Surrogate-model predictions

Formula  Space group  System  Method  Remark  Result
alpha-aluminum oxide  -  fluorine-tantalum pair (FO–TaAl)  ML-hybrid DFT (HSE06)  shallow levels aren't counted  (2+/3+) level relative to the valence band maximum 4.13 eV
alpha-quartz silicon dioxide  -  nitrogen-oxygen pair (N(O)–Oᵢ)  surrogate hybrid DFT (HSE06)  shallow levels aren't counted  (0/+) level relative to the valence band maximum 1.83 eV
4H-silicon carbide  -  diffusion of interstitial vanadium, charge state +3  estimated DFT (r2SCAN)  -  migration barrier 2.63 eV
cubic boron nitride  -  indium-nickel pair (In(B)–Niᵢ)  surrogate hybrid DFT (HSE06)  -  binding energy of the complex (In(B)⁰ + Niᵢ⁰ -> (In(B)–Niᵢ)⁰, energy cost of separating the pair) 0.5 eV
bixbyite indium(III) oxide  -  diffusion of interstitial ruthenium, charge state +3  estimated hybrid DFT (HSE06)  -  migration barrier 1.78 eV
WSe2  P63/mmc  vanadium migration by the interstitial mechanism, bulk 2H, charge +3  surrogate hybrid DFT (HSE06)  -  migration barrier 1.39 eV
diamond-cubic germanium  -  indium-manganese pair (InGe–MnGe)  estimated hybrid DFT (HSE06)  -  binding energy of the complex (In(Ge)⁻ + Mn(Ge)⁰ -> (In(Ge)–Mn(Ge))⁻, energy cost of separating the pair) 0.24 eV
monoclinic HfO2  P21/c  Sc on Hf's site next to interstitial Na  ML-hybrid DFT (HSE06)  shallow levels aren't counted  (0/+) level's depth below the conduction band minimum 5.37 eV
rhombohedral LaAlO3  R-3c  F on O's site next to In on La's site  ML-predicted hybrid DFT (HSE06)  -  binding energy of the complex (Fermi level in the middle of the gap, energy cost of separating the pair) 0.17 eV
rutile germania  P4₂/mnm, No. 136  copper-magnesium pair (CuGe–MgGe)  ML-estimated hybrid DFT (HSE06)  shallow levels aren't counted  (4-/3-) level relative to the valence band maximum 2.49 eV
zinc-blende Si₀.₅Ge₀.₅  -  palladium-fluorine pair (Pd(Si)–Fᵢ), ordered mixed crystal  surrogate hybrid DFT (HSE06)  -  binding energy of the complex (Pd(Si)⁰ + Fᵢ⁻ -> (Pd(Si)–Fᵢ)⁻, energy cost of separating the pair) 0.44 eV
cubic diamond (carbon)  -  boron-silicon pair (BC–SiC)  surrogate hybrid DFT (HSE06)  -  binding energy of the complex (neutral defects, energy cost of separating the pair) 0.29 eV
diamond cubic silicon  -  pair made of arsenic on a lattice site and a vanadium interstitial  ML-hybrid DFT (HSE06)  -  binding energy of the complex (As(Si)⁺ + vanadiumᵢ⁺ -> (As(Si)–vanadiumᵢ)²⁺, energy cost of separating the pair) -0.27 eV
monoclinic ZrO2  P21/c  Cl on O's site next to Fe on Zr's site  ML-estimated hybrid DFT (HSE06)  -  binding energy of the complex (Fermi level in the middle of the gap, energy cost of separating the pair) 0.96 eV
HfSiO4  I41/amd  Fe on Si's site next to Nb on Hf's site  ML-predicted hybrid DFT (HSE06)  -  binding energy of the complex (Fe(Si)⁻ + Nb(Hf)⁺ -> (Fe(Si)–Nb(Hf))⁰, energy cost of separating the pair) 0.73 eV
anatase TiO2  I41/amd  W on Ti's site next to interstitial Cu  ML-predicted hybrid DFT (HSE06)  -  binding energy of the complex (W(Ti)⁰ + Cuᵢ⁺ -> (W(Ti)–Cuᵢ)⁺, energy cost of separating the pair) 0.19 eV
beta-silicon nitride  P6₃/m, No. 176  hafnium-strontium pair (HfSi–SrSi)  ML-estimated hybrid DFT (HSE06)  -  binding energy of the complex (Hf(Si)⁰ + Sr(Si)⁻ -> (Hf(Si)–Sr(Si))⁻, energy cost of separating the pair) 0.44 eV
periclase (magnesia)  -  barium-fluorine pair (BaMg–FO)  ML-estimated hybrid DFT (HSE06)  shallow levels aren't counted  (+/2+) level relative to the valence band maximum 0.19 eV
HfZrO4  Pc  La on Hf's site next to Re on Hf's site, an ordered alloy  ML-estimated hybrid DFT (HSE06)  shallow levels aren't counted  (3-/2-) level relative to the valence band maximum 4.93 eV
bixbyite yttria  -  magnesium-hydrogen pair (Mg(Y)–Hᵢ)  ML-estimated hybrid DFT (HSE06)  -  binding energy of the complex (Mg(Y)⁰ + Hᵢ⁺ -> (Mg(Y)–Hᵢ)⁺, energy cost of separating the pair) 0.39 eV
La2O3  P-3m1  As migration by the interstitial mechanism, hexagonal, charge +5  estimated hybrid DFT (HSE06)  -  migration barrier 1.87 eV
zinc-blende gallium(III) arsenide  -  tantalum-tungsten pair (TaGa–WGa)  ML-estimated hybrid DFT (HSE06)  -  binding energy of the complex (Ta(Ga)²⁺ + W(Ga)⁺ -> (Ta(Ga)–W(Ga))³⁺, energy cost of separating the pair) -0.36 eV
monoclinic gallium(III) oxide  -  carbon-tellurium pair (CO–TeO)  surrogate hybrid DFT (HSE06)  -  binding energy of the complex (neutral defects, energy cost of separating the pair) 1 eV
wurtzite zinc(II) oxide  P6₃mc, No. 186  carbon-vacancy pair (CZn–VO)  estimated hybrid DFT (HSE06)  shallow levels aren't counted  (0/+) level relative to the valence band maximum 2.21 eV